Estimates, from a fitted model

Columns: ML-estimated volume per atom [Å³]; ML-estimated thermal conductivity [W/(m K)]; ML-estimated enthalpy of formation [eV/at.]; ML-estimated modulus of elasticity [GPa]; ML-estimated Debye temperature θ_D [K]
NaEuTiO4 (Pbcm, orthorhombic) is 12.74 3.49 -3.2 145 437
Sc2MoS2O10 is 13.75 2.52 -2.3 62 352
Nb1.128Se1.9S0.1 is 20.9 1.98 -1.0 90 241
SnAsS is 23.7 1.64 -0.34 54 231
In2Pb4Bi4O13 is 16.71 1.01 -1.3 69 218
VC2NO2 is 14.05 6.3 -1.0 57 370
SrCrSnPt3Se12 is 23.2 1.64 -0.56 58 208
SrLi2Te2O8 is 11.86 1.93 -1.9 132 435